GeS$_4$Si (space group I$\bar{4}$), point defect Rh$_\text{Ge}$ by an ML model of the study of a defect (r2SCAN, against HSE06's band edges) (remark: further charges may be stable) -> defect formation enthalpy at mid-gap E$_F$ under the growth conditions most favourable to the defect 2.2 eV
F$_5$ScSr (space group P2$_1$/c), point defect V$_\text{F}$, growth conditions giving the lowest defect formation energy by ML-r2SCAN with HSE06 band edges (remark: further charges may be stable) -> energy of defect formation with the Fermi level at the gap centre -2.1 eV
AlMgS$_4$Ti (space group Imma), point defect V$_\text{Al}$, growth conditions giving the lowest defect formation energy by ML-r2SCAN with HSE06 band edges (remark: further charges may be stable) -> energy of defect formation with the Fermi level at the gap centre 1.6 eV
CaO$_3$Zr (space group Pm$\bar{3}$m), point defect Ca$_\text{Zr}$, growth conditions giving the lowest defect formation energy by ML-r2SCAN with HSE06 band edges (remark: further charges may be stable) -> energy of defect formation with the Fermi level at the gap centre 0.6 eV
Bi$_2$CaO$_4$ (space group C2/m), point defect La$_\text{Ca}$, growth conditions giving the lowest defect formation energy by ML-r2SCAN with HSE06 band edges (remark: further charges may be stable) -> energy of defect formation with the Fermi level at the gap centre -0.1 eV
InTaO4 (space group P2/c), Cl on O's site, in the growth that favours it most by ML-r2SCAN with HSE06 band edges (remark: further charges may be stable) -> energy of defect formation with the Fermi level at the gap centre 1.3 eV
Bi$_4$RbSe$_7$ (space group C2/m), point defect N$_\text{Se}$ by an ML model of the study of a defect (r2SCAN+rVV10, against HSE06's band edges, with one trapped carrier's self-interaction removed) (remark: further charges may be stable) -> defect formation enthalpy at mid-gap E$_F$ under the growth conditions most favourable to the defect 3.3 eV
CaNiO2 (space group Cmcm), La on Ca's site, in the growth that favours it most by ML-r2SCAN with HSE06 band edges (remark: further charges may be stable) -> energy of defect formation with the Fermi level at the gap centre 1.0 eV